formula; symmetry; system; theory; remark; transition level above valence band (+1/0) [eV]
B6Ba6O18SrZr; #148; Dy_Sr; ML-r2SCAN with HSE06 band edges; "further charges may be stable; 4f levels left out"; 4.75
CaHfO3; #62; La_Ca; ML-r2SCAN with HSE06 band edges; further charges may be stable; 5.91
Al2As3K3; #11; Si_Al; ML-r2SCAN+rVV10 with HSE06 band edges; further charges may be stable; 1.58
AgIn3P2Se2; P-4m2; Gd on Ag's site; ML-HSE06; "further charges may be stable; 4f levels left out"; 0.94
Cs3O3SV; #11; v_S; ML-DD-RSH-CAM; further charges may be stable; 3.83
half-Heusler NiSbY; -; V_Sb; ML-r2SCAN with HSE06 band edges; further charges may be stable; 0.25
Ag3NbS2Se2; #35; F_S; ML-HSE06; further charges may be stable; 1.21
Cr2GaO8Rb; #12; Si_Ga; ML-r2SCAN with HSE06 band edges; further charges may be stable; 2.61
Cs2PdS12Si5; #140; Ba_Cs; ML-DD-RSH-CAM; further charges may be stable; 3.31
thortveitite-type Lu2O7Si2; -; N_O; ML-r2SCAN with HSE06 band edges; further charges may be stable; 1.42
SiP2; Pbam; S on P's site; ML-DD-RSH-CAM; further charges may be stable; 1.69
Cu2S4SiZn; #121; C_Si; ML-r2SCAN with HSE06 band edges; further charges may be stable; 0.34